ML-r²SCAN+rVV10 with HSE06 band edges gives 1L α-In$_{2}$Se$_{3}$ (tetrahedral In down) in contact with VTe$_{2}$ (remark: this method failed a lab check) a Schottky barrier Φ$_{n}$ of 0.87 eV.